A fitted model's guesses (not simulated directly)

In₀.₆₂₅Al₀.₃₇₅As/In₀.₉₃₇₅Al₀.₀₆₂₅As₀.₁₂₅P₀.₈₇₅ heterojunction (substrate: InP(001)) / ML-HSE06 + spin-orbit coupling (remark: this method failed a lab check) / hole barrier from the first layer into the second 0.2 eV
In₀.₃₁₂₅Ga₀.₆₈₇₅As/Al₀.₃₇₅Ga₀.₆₂₅As₀.₆₈₇₅Sb₀.₃₁₂₅ heterojunction (substrate: AlP(001)) / ML-HSE06 + spin-orbit coupling (remark: this method failed a lab check) / hole barrier from the first layer into the second -0.2 eV
Cd₀.₅Mg₀.₅S₀.₉₃₇₅Se₀.₀₆₂₅/In₀.₁₈₇₅Al₀.₈₁₂₅P heterojunction (substrate: GaAs(001)) / ML-HSE06 + spin-orbit coupling (remark: this method failed a lab check) / hole barrier from the first layer into the second -1.1 eV
GaAs₀.₈₁₂₅P₀.₁₈₇₅/In₀.₈₁₂₅Ga₀.₁₈₇₅P heterojunction (substrate: GaAs₀.₇₅P₀.₂₅(110)) / ML-HSE06 + spin-orbit coupling (remark: this method failed a lab check) / hole barrier from the first layer into the second 0.2 eV
AlAs/InAs₀.₃₇₅P₀.₆₂₅ heterojunction (substrate: In₀.₂₅Al₀.₇₅As(001)) / ML-HSE06 + spin-orbit coupling (remark: this method failed a lab check) / hole barrier from the first layer into the second -0.4 eV
Hg₀.₃₇₅Cd₀.₆₂₅S/GaP₀.₆₈₇₅Sb₀.₃₁₂₅ heterojunction (substrate: InP(110)) / ML-HSE06 + spin-orbit coupling (remark: this method failed a lab check) / hole barrier from the first layer into the second -1.2 eV
In₀.₆₂₅Ga₀.₃₇₅As₀.₈₁₂₅P₀.₁₈₇₅/In₀.₇₅Ga₀.₂₅As₀.₁₈₇₅P₀.₈₁₂₅ heterojunction (substrate: InP(001)) / ML-HSE06 + spin-orbit coupling (remark: this method failed a lab check) / hole barrier from the first layer into the second 0.2 eV
Si₀.₁₂₅Ge₀.₈₇₅/Si₀.₃₄₃₇₅Ge₀.₆₂₅Sn₀.₀₃₁₂₅ heterojunction (substrate: Ge(110)) / ML-HSE06 + spin-orbit coupling (remark: this method failed a lab check) / hole barrier from the first layer into the second 0.1 eV
Al₀.₈₁₂₅Ga₀.₁₈₇₅Sb/Hg₀.₂₅Cd₀.₇₅Se heterojunction (substrate: GaSb(110)) / ML-HSE06 + spin-orbit coupling (remark: this method failed a lab check) / hole barrier from the first layer into the second 1.0 eV
Ge/Si₀.₀₆₂₅Ge₀.₉₃₇₅ heterojunction (substrate: Si₀.₇₅Ge₀.₂₅(001)) / ML-HSE06 + spin-orbit coupling (remark: this method failed a lab check) / hole barrier from the first layer into the second 0.1 eV
In₀.₈₁₂₅Ga₀.₁₈₇₅As₀.₅₆₂₅P₀.₄₃₇₅/InAs heterojunction (substrate: InP(001)) / ML-HSE06 + spin-orbit coupling (remark: this method failed a lab check) / hole barrier from the first layer into the second -0.3 eV
In₀.₈₇₅Al₀.₁₂₅As₀.₃₇₅P₀.₆₂₅/Zn₀.₈₁₂₅Cd₀.₁₈₇₅Se₀.₅₆₂₅Te₀.₄₃₇₅ heterojunction (substrate: InAs₀.₅₆₂₅P₀.₄₃₇₅(110)) / ML-HSE06 + spin-orbit coupling (remark: this method failed a lab check) / hole barrier from the first layer into the second 0.2 eV